Estimates for ideal, clean interfaces

* HfC (100)/Sr3SnO (100): surrogate r2SCAN+rVV10 work of separation 1.31 J m⁻²
* P63/mmc NiSb(10-10) on Pm-3m VIr3(110): surrogate r2SCAN+rVV10 work of separation 2.85 J m⁻²
* NbAs2 (001)/TiSi2 (111) (Fddd): surrogate r2SCAN+rVV10 work of separation 2.8 J m⁻²
* B6P (10-11)/GaF3 (01-12): surrogate r2SCAN+rVV10 work of separation 2.16 J m⁻²
* TiTe2 (0001)/TiGe2 (010): surrogate r2SCAN+rVV10 work of separation 0.57 J m⁻²
* bcc W (111)/Sm2O2S (0001): surrogate r2SCAN+rVV10 (remark: this method failed a lab check: work of separation) work of separation 2.3 J m⁻²
* MgAu (110)/TaAs (103): surrogate r2SCAN+rVV10 work of separation 1.47 J m⁻²
* R-3m B6P(0001) on P63/mmc WSe2(0001): surrogate r2SCAN+rVV10 work of separation 0.78 J m⁻²
* MnIr (110)/Nb3Sn (110): surrogate r2SCAN+rVV10 work of separation 4.67 J m⁻²
* ScGe (001)/Co2MnSn (111): surrogate r2SCAN+rVV10 work of separation 3.53 J m⁻²
* Im-3m Nb(111) on I-42m V3S(110): surrogate r2SCAN+rVV10 work of separation 3.83 J m⁻²
* Ba3Nb2O8 (0001)/CaCO3 (0001): surrogate r2SCAN+rVV10 work of separation 0.4 J m⁻²
* Si (100)/Cu3TaSe4 (110): surrogate r2SCAN+rVV10 work of separation 1 J m⁻²
* P-3m1 PtSe2(0001) on Pm-3m LaZn(110): surrogate r2SCAN+rVV10 work of separation 1.55 J m⁻²
* R-3m B6P(01-12) on Fd-3m Mg2GeO4(111): surrogate r2SCAN+rVV10 work of separation 3.52 J m⁻²
* TaB (010)/Ca4As2O (001): surrogate r2SCAN+rVV10 (remark: this method failed a lab check: work of separation) work of separation 1.85 J m⁻²
* Ca(111) on Ta-ended Ta2AlC(0001) (211 MAX structure): surrogate r2SCAN+rVV10 (remark: this method has passed no lab check, and failed one on pairs that react) work of separation 2.3 J m⁻²
* WC (10-10)/CaTe (100): surrogate r2SCAN+rVV10 (remark: this method failed a lab check: work of separation) work of separation 0.8 J m⁻²
* PtIn2 (110)/Rb2O (110): surrogate r2SCAN+rVV10 (remark: this method failed a lab check: work of separation) work of separation 1.31 J m⁻²
* VRh3 (100)/Mg2Ge (111): surrogate r2SCAN+rVV10 (remark: this method failed a lab check: work of separation) work of separation 2.65 J m⁻²
* LaPb3 (100)/NbSe3 (001): surrogate r2SCAN+rVV10 work of separation 1.45 J m⁻²
* BeF2 (01-11)/InSb (110): surrogate r2SCAN+rVV10 work of separation 0.57 J m⁻²
* W2C (101)/NiSi2 (110): surrogate r2SCAN+rVV10 work of separation 3.35 J m⁻²
* Hf3Si2 (110)/Bi2Ir2O7 (110): surrogate r2SCAN+rVV10 work of separation 6.36 J m⁻²